{"compound": "amorphous lanthanum aluminum tantalum oxide (Al/(La+Al+Ta) = 0.22, Ta/(La+Al+Ta) = 0.16)", "method": "ML-r2SCAN+rVV10", "remark": "a learned potential made the glass", "ρ [g/cm³]": 6.16}
{"compound": "Pt3Pb on GaN(10-10)", "method": "ML-r²SCAN", "energy per unit interface area [J m-2]": 0.96}
{"compound": "strontium oxide (SrO)", "space_group": "Fm-3m", "system": "(100) surface plane", "method": "ML-RPBE", "energy of nitrogen adsorption with the revised Perdew–Burke–Ernzerhof (RPBE) functional [eV]": 2.74}
{"compound": "Sc4MnZn intermetallic", "space_group": "P-1", "system": "Zn_Sc + Sc_Zn antisite pair, charge: 0", "method": "ML-r²SCAN", "energy cost of swapping two nearby atoms [eV]": 1.00}
{"compound": "SnGe7As14P", "space_group": "I4cm", "system": "(310) surface plane", "method": "ML-r²SCAN", "vacuum work function [eV]": 4.84}
{"compound": "CoAc4GeTe2O12", "space_group": "P2_1/m", "method": "ML-r2SCAN+U", "effective mass of electrons [m₀]": 1.48}
{"compound": "MgIn2S4(100)/Ta3N5(110) interface", "method": "ML-r2SCAN+rVV10", "remark": "this method failed a lab check", "separation work [J m-2]": 0.91}
{"compound": "a-Nb-H-B-N (29 at.% H, 21 at.% B and 17 at.% N, balance Nb, 2.342 g/cc)", "method": "ML-r2SCAN+rVV10", "remark": "a learned potential made the glass", "modulus of elasticity [GPa]": 222}
{"compound": "amorphous magnesium lanthanum silicon oxide (La/(Mg+La+Si) = 0.29, Si/(Mg+La+Si) = 0.19)", "method": "ML-HSE06", "remark": "a learned potential made the glass", "estimated gap with tail states [eV]": 5.10}
{"compound": "Mg2Ti2MnO7", "space_group": "P21/m", "system": "neutral Mn vacancy, Mn-rich", "method": "ML-r2SCAN+U", "formation energy [eV]": 3.30}
{"compound": "tantalum chromium carbide (Ta3Cr3C)", "space_group": "Fd-3m", "system": "neutral C-site vacancy (VC), C-rich growth conditions", "method": "ML-r²SCAN", "formation energy [eV]": 2.80}
{"compound": "P", "space_group": "P-1", "system": "substitutional O (OP)", "method": "ML-r2SCAN+rVV10 with HSE06 band edges", "remark": "further charges may be stable", "(0/-) CTL above the VBM [eV]": 1.53}
{"compound": "Bi", "space_group": "R-3m", "system": "dilute Sn solute", "method": "ML-r2SCAN+rVV10", "solution energy relative to the elemental solute [eV]": 0.24}
{"compound": "a-Se-Ge-As (21 at.% Ge and 8 at.% As, balance Se)", "method": "ML-r2SCAN+rVV10", "remark": "a learned potential made the glass", "ρ [g/cm³]": 4.16}
{"compound": "In0.375Ga0.625As0.8125Sb0.1875/Zn0.3125Cd0.6875S0.9375Se0.0625 interface, strained to InP (001)", "method": "ML-HSE06 with spin–orbit coupling", "remark": "this method failed a lab check", "conduction band discontinuity ΔE_c (positive if higher in Zn0.3125Cd0.6875S0.9375Se0.0625) [eV]": 0.15}
{"compound": "Ag(Tc) alloy at 400 K", "method": "ML-r²SCAN", "free energy of solute segregation to grain boundaries [eV]": -0.04}